Machine-learning estimates, not calculations

film of tetragonal TiGa3 (001) on trigonal Sb2Te (0001); ML-estimated r2SCAN+rVV10; W_sep 1.26 J m-2
film of monoclinic titanium monoxide (001) on cubic zirconia (110); ML-estimated r2SCAN+rVV10 (remark: this method failed a lab check: work of separation); W_sep 2.6 J m-2
film of D03 LaMg3 (111) on anti-Ruddlesden-Popper Na4OI2 (001); ML-estimated r2SCAN+rVV10 (remark: this method failed a lab check: work of separation); W_sep 0.36 J m-2
lanthanum (001)/Ti-terminated pentatitanium trisilicide (0001) interface; ML-estimated r2SCAN+rVV10 (remark: this method has passed no lab check, and failed one on pairs that react); W_sep 2.49 J m-2
beryllium (0001)/polar orthorhombic hafnia-structured zirconia (100) interface; ML-estimated r2SCAN+rVV10 (remark: this method failed a lab check: a work of adhesion's change between two substrates); W_sep 1.4 J m-2
P63/mmc AuSn(0001) on Im-3m V(110); ML-estimated r2SCAN+rVV10; W_sep 3.29 J m-2
film of cubic carbon (100) on rhombohedral barium hexafluorostannate (10-10); ML-estimated r2SCAN+rVV10; W_sep 0.43 J m-2
film of face-centered cubic aluminum (111) on rhombohedral La4Ti3O12 (01-12); ML-estimated r2SCAN+rVV10 (remark: this method failed a lab check: work of separation); W_sep 1.32 J m-2
film of hexagonal chromium antimonide (10-10) on cubic SrPd2 (100); ML-estimated r2SCAN+rVV10; W_sep 1.93 J m-2
C2/m NbSb2(10-1) on Im-3m Li(100); ML-estimated r2SCAN+rVV10; W_sep 1.85 J m-2
film of hexagonal molybdenum mononitride (10-10) on orthorhombic AlInN2 (100) [wurtzite (11-20)]; ML-estimated r2SCAN+rVV10 (remark: this method failed a lab check: work of separation); W_sep 2.81 J m-2
I4/mcm W5Si3(110) on P6222 NbGe2(10-10); ML-estimated r2SCAN+rVV10; W_sep 3.51 J m-2